1. PrTeI (Pmmn, no. 59), B interstitial (B_i): ML-r2SCAN+rVV10, against HSE06's band edges (remark: 4f levels left out) defect's deepest level, from the nearer band edge 0.96 eV
2. holmium oxide bromide (Pmmn, no. 59), N interstitial (N_i): ML-r2SCAN+rVV10, against HSE06's band edges (remark: 4f levels left out) defect's deepest level, from the nearer band edge 2.10 eV
3. Zn4SrBa3S2O6 (P1, no. 1), P at the S position (PS): ML-r2SCAN, against HSE06's band edges defect's deepest level, from the nearer band edge 1.43 eV
4. Sc3YO6 (Ia-3, no. 206), Zr at the Y position (ZrY): ML-r2SCAN, against HSE06's band edges defect's deepest level, from the nearer band edge 0.81 eV
5. silicon(IV) sulfide (P-3m1, no. 164), Cd at the Si position (CdSi): ML-r2SCAN+rVV10, against HSE06's band edges defect's deepest level, from the nearer band edge 0.89 eV
6. MgP2 (Pna21), Cr on P's site: ML-r2SCAN, against HSE06's band edges defect's deepest level, from the nearer band edge 0.79 eV
7. Al3Ga4Zn3Ge3N13 (P6_3, no. 173), C at the N position (CN): ML-r2SCAN, against HSE06's band edges defect's deepest level, from the nearer band edge 1.15 eV
8. LiZn3ScS5 (P1), Sb on S's site: ML-r2SCAN, against HSE06's band edges defect's deepest level, from the nearer band edge 1.59 eV
9. Al3Ca3SbSi2O14 (P321, no. 150), Ag interstitial (Ag_i): ML-r2SCAN, against HSE06's band edges defect's deepest level, from the nearer band edge 1.60 eV
10. hafnium titanate (C2/c, no. 15), Zn interstitial (Zn_i): ML-r2SCAN, against HSE06's band edges defect's deepest level, from the nearer band edge 1.01 eV
11. V2Zn4O9 (P2_1, no. 4), Fe at the Zn position (Fe_Zn): ML-r2SCAN, against HSE06's band edges defect's deepest level, from the nearer band edge 1.30 eV
12. Sn2Mg2AsP3 (C2, no. 5), Rh at the Sn position (RhSn): ML-r2SCAN+rVV10, against HSE06's band edges defect's deepest level, from the nearer band edge 0.80 eV